Surrogate-model predictions for materials that may not exist (not first-principles results)

IrCo₅(101) surface (space group C2/m)
functional: ML-r2SCAN
work function Φ: 5.03 eV